{"formula": "monoclinic Ga6YSc5", "sg": "C2/m", "xc": "ML-r²SCAN", "plasma frequency [eV]": 3.53}
{"formula": "trigonal La5Ge2Ir12Au5", "sg": "P-3m1", "xc": "ML-r²SCAN", "plasma frequency [eV]": 2.47}